# Values estimated by a neural network for possibly hypothetical materials (not simulated directly)

Formula; Space group; Theory; RPBE-calculated nitrogen adsorption energy ΔE_N* [eV]
MnRu3Zn2 (11-21); P6/mmm, no. 191; ML-RPBE; -0.8